# Properties predicted by machine learning (not calculations)

[ML-HSE06 + SOC] Zn0.4375Cd0.125Mg0.4375S0.125Se0.8125Te0.0625/In0.1875Al0.0625Ga0.75As0.5Sb0.5 on InP(001) (remark: this method failed a lab check): electron barrier from Zn₀.₄₃₇₅Cd₀.₁₂₅Mg₀.₄₃₇₅S₀.₁₂₅Se₀.₈₁₂₅Te₀.₀₆₂₅ into In₀.₁₈₇₅Al₀.₀₆₂₅Ga₀.₇₅As₀.₅Sb₀.₅ = -0.19 eV
[ML-HSE06 + SOC] In0.0625Al0.0625Ga0.875P/In0.1875Al0.8125P on GaP(001) (remark: this method failed a lab check): electron barrier from In₀.₀₆₂₅Al₀.₀₆₂₅Ga₀.₈₇₅P into In₀.₁₈₇₅Al₀.₈₁₂₅P = -0.48 eV
[ML-HSE06 + SOC] interface of In₀.₃₇₅Al₀.₁₂₅Ga₀.₅P with AlP₀.₈₁₂₅As₀.₁₈₇₅, coherently strained to (001)-oriented GaAs₀.₈₇₅P₀.₁₂₅ (remark: this method failed a lab check): electron barrier from In₀.₃₇₅Al₀.₁₂₅Ga₀.₅P into AlAs₀.₁₈₇₅P₀.₈₁₂₅ = -0.54 eV
[ML-HSE06 + SOC] interface of In₀.₄₃₇₅Ga₀.₅₆₂₅As₀.₇₅Sb₀.₂₅ with In₀.₆₂₅Al₀.₃₇₅As₀.₅₆₂₅P₀.₄₃₇₅, coherently strained to (001)-oriented InP (remark: this method failed a lab check): electron barrier from In₀.₄₃₇₅Ga₀.₅₆₂₅As₀.₇₅Sb₀.₂₅ into In₀.₆₂₅Al₀.₃₇₅As₀.₅₆₂₅P₀.₄₃₇₅ = 0.43 eV
[ML-HSE06 + SOC] interface of Ga₀.₀₆₂₅In₀.₉₃₇₅As with Al₀.₁₈₇₅In₀.₈₁₂₅As, coherently strained to (001)-oriented GaSb (remark: this method failed a lab check): electron barrier from In₀.₉₃₇₅Ga₀.₀₆₂₅As into In₀.₈₁₂₅Al₀.₁₈₇₅As = 0.25 eV
[ML-HSE06 + SOC] interface of Ga₀.₇₅Al₀.₂₅Sb with Al₀.₈₁₂₅Ga₀.₁₈₇₅As₀.₇₅Sb₀.₂₅, coherently strained to (110)-oriented AlAs₀.₁₂₅Sb₀.₈₇₅ (remark: this method failed a lab check): electron barrier from Al₀.₂₅Ga₀.₇₅Sb into Al₀.₈₁₂₅Ga₀.₁₈₇₅As₀.₇₅Sb₀.₂₅ = -0.31 eV
[ML-HSE06 + SOC] interface of Al₀.₆₂₅In₀.₃₇₅P with Ga₀.₄₃₇₅Al₀.₅₆₂₅As, coherently strained to (001)-oriented InP (remark: this method failed a lab check): electron barrier from In₀.₃₇₅Al₀.₆₂₅P into Al₀.₅₆₂₅Ga₀.₄₃₇₅As = 0.21 eV
[ML-HSE06 + SOC] interface of In₀.₄₃₇₅Ga₀.₅₆₂₅As₀.₈₇₅P₀.₁₂₅ with Ga₀.₃₁₂₅Al₀.₆₈₇₅P, coherently strained to (001)-oriented GaAs (remark: this method failed a lab check): electron barrier from In₀.₄₃₇₅Ga₀.₅₆₂₅As₀.₈₇₅P₀.₁₂₅ into Al₀.₆₈₇₅Ga₀.₃₁₂₅P = 0.11 eV
[ML-HSE06 + SOC] GaSb/In0.5Al0.25Ga0.25As0.3125P0.6875 on InP(001) (remark: this method failed a lab check): electron barrier from GaSb into In₀.₅Al₀.₂₅Ga₀.₂₅As₀.₃₁₂₅P₀.₆₈₇₅ = -0.31 eV
[ML-HSE06 + SOC] interface of Mg₀.₇₅Zn₀.₂₅S with ZnTe, coherently strained to (001)-oriented GaAs (remark: this method failed a lab check): electron barrier from Zn₀.₂₅Mg₀.₇₅S into ZnTe = 0.23 eV
[ML-HSE06 + SOC] interface of Al₀.₅Ga₀.₅As₀.₃₁₂₅P₀.₆₈₇₅ with Al₀.₅₆₂₅Ga₀.₄₃₇₅As₀.₃₇₅P₀.₆₂₅, coherently strained to (001)-oriented GaAs (remark: this method failed a lab check): electron barrier from Al₀.₅Ga₀.₅As₀.₃₁₂₅P₀.₆₈₇₅ into Al₀.₅₆₂₅Ga₀.₄₃₇₅As₀.₃₇₅P₀.₆₂₅ = 0.00 eV
[ML-HSE06 + SOC] interface of AlP₀.₅₆₂₅As₀.₄₃₇₅ with GaP₀.₃₇₅As₀.₆₂₅, coherently strained to (001)-oriented GaAs (remark: this method failed a lab check): electron barrier from AlAs₀.₄₃₇₅P₀.₅₆₂₅ into GaAs₀.₆₂₅P₀.₃₇₅ = 0.37 eV